Estimates from a network trained on simulations for real and hypothetical materials.

## Ba₆ThW₂O₁₄ (Iba2, orthorhombic)
ML-r2SCANh results
electronic permittivity: 3.94

## SnMoP₂W₄O₁₈ (Cm, monoclinic)
ML-hybrid DFT (HSE06) results
electronic permittivity: 4.86

## Ba₆Mn₂CuAs₆O₂₄ (P-1, triclinic)
ML-hybrid DFT (HSE06) results
electronic permittivity: 3.04

## Sr₃W₂O₉ (C2/c, monoclinic)
ML-hybrid DFT (HSE06) results
electronic permittivity: 4.12

## Rb₄KPu₃O₁₂ (P4/nmm, tetragonal)
ML-DFT (r2SCAN) results
electronic permittivity: 4.67

## YPdAsO₆ (C2/c, monoclinic)
ML-hybrid DFT (HSE06) results
electronic permittivity: 4.86

## Ac₂O₂(SO₄) (C2/c, monoclinic)
ML-DFT (r2SCAN) results
electronic permittivity: 3.45

## NASICON-type SrZr₄(PO₄)₆
ML-DFT (r2SCAN) results
electronic permittivity: 2.89